Surrogate-model predictions

compound; functional; interfacial work of separation [J/m2]
Th (100)/CuAl2 (110); ML-r2SCAN+rVV10; 2.6
GaF3 (11-20)/hexagonal MoTe2 (0001); ML-r2SCAN+rVV10; 0.3